Machine-learning estimates, not calculations

A W(Si)-F(i) pair in 4H-silicon carbide (space group P6_3mc) was studied in estimated HSE, where its association energy for neutral defects (isolated defects minus complex) equals 3 eV.
A Na(Hf)-Si(Hf) pair in hafnium oxide (space group Pca2_1) was studied in surrogate HSE (remark: shallow levels aren't counted), where its (0/-1) CTL above the VBM equals 1.03 eV.